compound; symmetry; theory; result
hexagonal Mg3Ir2Al4; No. 174; ML-r²SCAN; B0 109 GPa
monoclinic MgCo32Ni15; No. 8; ML-r²SCAN; G 94 GPa